These calculated values have been blurred a little, so none is exact

monoclinic HfO2 in P21/c, nearest-neighbor pair of F on the O site and C replacing an O atom by approximate HSE06 (remark: at or just beyond a band edge in HSE06) -> position of the -1/-2 level above the VBM 6.05 eV